Rough figures, taken from calculations and perturbed at random

When Mn in place of one Ga atom paired with a Ga_i interstitial in α-GaN is calculated with approximate HSE06 (remark: Mn_Ga–Ga_i(+1) has rearranged away from the named sites), the energy lowering upon pairing, Mn_Ga(-1) + Ga_i(+2) → Mn_Ga–Ga_i(+1) is 3.3 eV. When the O_N-V_N pair in c-BN is calculated with approximate HSE06 (remark: O_N–v_N can rearrange into a lower defect; v_N can rearrange into a lower defect), the equilibrium binding energy at mid-gap is -0.86 eV. When O substituting for As adjacent to Se on the As sublattice in cubic GaAs is calculated with approximate HSE06, the binding energy when E_F lies at the valence band's top is -0.29 eV. We ran approximate HSE06 on a complex of a single N atom replacing O and one Fe atom in place of a host Ga atom at nearest-neighbour separation in β-Ga2O3 and found that its fixed-charge binding energy (q = -1) is -0.29 eV. When a vacancy left by a missing Te atom paired with the Cd monovacancy at nearest-neighbour distance in cubic CdTe is calculated with approximate HSE06, the association energy for v_Cd(-2) + v_Te(+2) → v_Cd–v_Te(0) is 1.31 eV. We ran approximate HSE06 on substitutional Al on the Si sublattice paired with P in place of one Si atom in silicon and found that its binding energy (positive if they attract) (Fermi level at the conduction band's bottom) is 1.09 eV. When a complex of a vacancy on the Zn site and a vacant Zn site in crystalline InGaZnO4, with Ga and Zn ordered in rows is calculated with approximate HSE06 (remark: v_Zn–v_Zn(0) can rearrange into a lower defect; v_Zn–v_Zn can rearrange into a lower defect), the equilibrium binding energy at mid-gap is 0.85 eV. We ran approximate HSE06 on a vacant Zr site paired with Ti at a site normally held by Zr at nearest-neighbour distance in baddeleyite (ZrO2) (remark: the host may rearrange around Ti_Zr–v_Zr(-2); Ti_Zr–v_Zr can rearrange into a lower defect; the host may rearrange around v_Zr(-2); v_Zr can rearrange into a lower defect) and found that its complex binding energy for total charge -2 is 0.71 eV.